Estimated by a model fitted to DFT

Formula & Functional & Remark & W$_{sep}$ [J/m^2] \\
\hline
Ni(001) in contact with CdF$_2$(110) & estimated r2SCAN+rVV10 & this method failed a lab check: a work of adhesion's change between two substrates & 1.36 \\
ScAl$_3$(100) on RuS$_2$(100) & estimated r2SCAN+rVV10 & this method failed a lab check: work of separation & 2.28 \\
Ni$_3$Si(111) on Pd(111) & estimated r2SCAN+rVV10 & - & 4.03 \\
GdAlO$_3$(100) on cubic BN(110) & estimated r2SCAN+rVV10 & - & 2.04 \\
YNiBi(110) on CuInSe$_2$(110) & estimated r2SCAN+rVV10 & - & 1.33 \\
PtTe(0001) on Cu(110) & estimated r2SCAN+rVV10 & - & 1.59 \\
MnIr(112) on YSi(010) & estimated r2SCAN+rVV10 & - & 3.37 \\
Rh(001) in contact with Ni$_2$B(112) & estimated r2SCAN+rVV10 & this method has passed no lab check, and failed one on pairs that react & 4.62 \\
Ru$_7$B$_3$(10-10) on KLaO$_2$(0001) & estimated r2SCAN+rVV10 & this method failed a lab check: work of separation & 0.68 \\
Fm-3m TiN(100) on Cmcm CaTi2O4(010) & estimated r2SCAN+rVV10 & - & 1.77 \\
PdSi(011) on TiAl(001) & estimated r2SCAN+rVV10 & - & 3.72 \\
Ti$_3$Ge(110) on Nb$_5$Se$_4$(110) & estimated r2SCAN+rVV10 & - & 1.98 \\
CuInSe$_2$(110) on BeTe(110) & estimated r2SCAN+rVV10 & - & 1.15 \\
Ta$_2$AlC(0001) on YH$_2$(111) & estimated r2SCAN+rVV10 & - & 2.63 \\
LiPb(10-11) on GeSb$_2$Te$_4$(0001) & estimated r2SCAN+rVV10 & this method failed a lab check: work of separation & 0.86 \\
Ag(100) on Sb$_2$Te(0001) & estimated r2SCAN+rVV10 & - & 1.03 \\